Machine-learning estimates, not calculations

Crystal & Theory & W$_{sep}$ [J m-2] \\
\hline
α-SeO$_{2}$(100) on a rhombohedral ZnGeO$_{3}$(0001) substrate & estimated r2SCAN+rVV10 & 0.4 \\